# Estimates from a network trained on simulations for known or invented materials

compound; space group; case; method; remark; result
Mg2Zn7Ni10O19; Immm; -; ML-HSE; -; electronic contribution to the dielectric constant 4.5
Ti(0001) on MgF2(100) (rutile structure); -; -; ML-r2SCAN+rVV10; this method failed a lab check; interfacial cleavage energy 1.0 J m⁻²
a-Si0.9Ga0.1N1.3/4H-SiC interface; -; -; ML-r2SCAN with hybrid band edges; "a learned potential made the glass; this method failed a lab check"; electron barrier height 1.2 eV
Gd2Zr8O19; P-43m; -; ML-r²SCAN; -; low-frequency dielectric constant 33
Rb2PoF6; P-3m1; -; ML-r²SCAN; -; m_e* 1.7 m_e
Cu3GeO2(VO4)2; P21/m; 300 K; ML-r²SCAN; -; κ_L (isotopically pure) 2.6 W/mK
Au(111) bonded to V2O5(001) (shcherbinaite type); -; -; ML-r2SCAN+rVV10 with HSE06 band edges; -; n-type SBH 0.5 eV
Zr4AsTe5; C2/m; As_Te–Te_As double antisite, charge: 0; ML-r²SCAN; -; site-exchange energy for two neighboring atoms 0.7 eV
CrCo2Ga contact to Ge(110); -; -; ML-r²SCAN; -; specific interfacial energy 1.3 J m⁻²
a-HfO2–Ta3W interface, interfacial oxygen 4.5 nm⁻²; -; -; ML-r²SCAN; "a learned potential made the glass; this method failed a lab check"; effective work function 3.9 eV
InxAl1−xN (x = 0.1875)/AlAs heterostructure on a (0001) In0.25Ga0.75N substrate; -; -; ML-HSE06+SOC; this method failed a lab check; conduction band offset of the second layer with respect to the first layer -0.1 eV
BaSi on amorphous ZrO2; -; -; ML-r²SCAN; "a learned potential made the glass; this method failed a lab check"; effective work function 3.6 eV
Ag2ZnHfO4; I-4; 300 K; ML-r²SCAN; -; κ_L (isotopically pure) 0.9 W/mK
β-Al0.75In0.5Ga0.75O3/β-AlGaO3 heterostructure on a (010) β-Ga2O3 substrate; -; -; an ML model of a dielectric-dependent hybrid+SOC; this method failed a lab check; valence band offset of the first layer with respect to the second layer 0.1 eV
fcc rhodium; -; dilute Si dopant; ML-r²SCAN; -; heat of solution ΔH_sol from the pure element -1.6 eV
Ru5Sb8; P2/m; (1 0 0) surface; ML-r2SCAN+rVV10; -; E_vac − E_F 4.7 eV
Rh2Ge; Pnma; -; ML-r²SCAN; -; bulk resistivity at room temperature 60 micro-ohm cm
C10Na12CoN6O2As2; P-1; -; ML-r2SCAN+rVV10; -; m_e* 8 m_e
RhTe2 on H-terminated diamond(001); -; -; ML-r²SCAN; -; specific interfacial energy 0.9 J m⁻²
Ti3Cu2Ag; Cmmm; -; ML-r²SCAN; -; plasma frequency ω_p 3.9 eV
LaFeO3 (lanthanum ferrite); P21/m; (1 0 1) surface; ML-r2SCAN+U; -; IP 5.3 eV
Mo3Pb5W2S8O12; I41/a; -; ML-HSE; -; electronic contribution to the dielectric constant 6.0
CrO2Cl2; P21/c; (1 0 -1) surface, from the bulk band edges; ML-HSE; -; IP 9.0 eV
amorphous Mg60Al28As12 oxide; -; -; ML-r²SCAN; a learned potential made the glass; predicted energy gap including band tails 3.5 eV
Mg3Nb6O11; P-3m1; -; ML-HSE; -; predicted energy gap 1.2 eV
AcFeO3; R3c; -; ML-r2SCAN+U, with HSE06's ε∞; -; low-frequency dielectric constant 36
amorphous Hf66Si24Bi10 oxide; -; -; ML-r2SCAN with HSE06's shift; "a learned potential made the glass; this method failed a lab check"; predicted E_g (Tauc) 4.8 eV
Mg2CdTeS2; Cmc21; -; ML-B3LYP; -; enthalpy of formation -1.2 eV/atom
amorphous Co0.83B0.17; -; -; ML-r²SCAN; a learned potential made the glass; mass per unit volume 8.5 g cm⁻³
amorphous Ge0.34Si0.1Se0.56; -; -; an ML model of a learned potential; -; density (d) 4.2 g cm⁻³
MgZnO2; Pnma; Zn vacancy hopping, ion charge: 2, path: the easiest; ML-r2SCAN on a learned potential's paths; -; migration energy barrier 0.9 eV
PbYCuTeSe2; Cmcm; Cu vacancy, in the growth that favours it most; ML-r2SCAN+rVV10 with HSE06 band edges; further charges may be stable; defect formation energy E^f for a mid-gap Fermi level -0.1 eV